Calculated results with some random noise added

Y2O3 (space group Ia-3), W migration by the interstitial mechanism, bixbyite, charge +2, unpaired electrons: 2 / approximate HSE06 / E_mig for 3D diffusion: 2.39 eV
In2O3 (indium oxide) (space group Ia-3), W_i diffusion, bixbyite, q=+6 / approximate r²SCAN (remark: r2SCAN's barrier changed by -1.14 eV from the smaller supercell to the larger, so it may not be converged in the cell's size; In r2SCAN a form with the displaced host atom further from the guest, or the host further rearranged, lies up to 1.2 eV below the lowest compact form) / E_mig for 3D diffusion: 2.1 eV
GaN (gallium nitride) (space group P63mc), P_i diffusion, wurtzite, q=-1 / approximate HSE06 (remark: In r2SCAN a form with the displaced host atom further from the guest, or the host further rearranged, lies up to 0.5 eV below the lowest compact form) / migration barrier within the (0 0 1) plane: 1.38 eV
GeO2 (germanium dioxide) (space group P42/mnm), vacancy-assisted diffusion of substitutional sulfur on oxygen sites, rutile, q=+2 / approximate r²SCAN / migration barrier within the (0 0 1) plane: 2.62 eV
TiO2 (titanium dioxide) (space group I41/amd), vacancy-assisted diffusion of substitutional indium on titanium sites, anatase, q=-5 / approximate HSE06 (remark: The guest and the vacancy have formal charges of one sign, so they may repel, and be kept together only by the definition) / barrier to migration in the [0 1 0] direction: 2.25 eV
SiC (space group F-43m), S migration by the interstitial mechanism, 3C, charge +2 / approximate HSE06 / E_mig for 3D diffusion: 2.48 eV
ZnTe (zinc telluride) (space group F-43m), vacancy-assisted diffusion of substitutional copper on zinc sites, zinc-blende, q=-2, unpaired electrons: 1 / approximate HSE06 (remark: At the lowest form or the saddle a carrier is only weakly bound, and spreads over much of the supercell) / E_mig for 3D diffusion: 1.19 eV
Si2N2O (disilicon dinitride oxide) (space group Cmc21), Au_i diffusion, orthorhombic, q=-1 / approximate HSE06 / barrier to migration in the [0 0 1] direction: 0.86 eV
YOF (space group R-3m), Zr migration by the interstitial mechanism, rhombohedral, charge +4 / approximate r²SCAN (remark: In r2SCAN the search met a form with two or more host atoms on other elements' sites, 3.4 eV under the path's top; The lowest form's or the saddle's largest moves, in the smaller cell and then in HSE06, add up to over 0.8 Å, so HSE06's value is less sure) / migration barrier within the (0 0 1) plane: 3.47 eV
Ga2O3 (gallium oxide) (space group C2/m), P_i diffusion, β-phase, q=+5 / approximate r²SCAN (remark: In r2SCAN a form with the displaced host atom further from the guest, or the host further rearranged, lies up to 0.2 eV below the lowest compact form) / barrier to migration in the [0 1 0] direction: 2.62 eV
Al (aluminum) (space group Fm-3m), He_i diffusion, fcc / approximate r²SCAN / E_mig for 3D diffusion: 0.27 eV
HfO2 (hafnium oxide) (space group Pca21), Mo_i diffusion, polar orthorhombic, q=+2 / approximate r²SCAN (remark: If the spin changes on the way, to 2 unpaired electrons, the barrier in r2SCAN could be as low as 2.79 eV; If the spin changes on the way, to 2 unpaired electrons, the barrier in HSE06 could be as low as 2.98 eV) / barrier to migration in the [1 0 0] direction: 2.84 eV